Surrogate-model predictions

formula, space group, system, functional, result
cubic InP, F-43m, nearest-neighbour pair of F at a site normally held by P and the F interstitial, ML-predicted HSE06, charge-neutral pair binding energy 2.42 eV
3C-SiC, -, Cl on C's site next to interstitial Na, ML-HSE06, complex binding energy with E_F at mid-gap -0.93 eV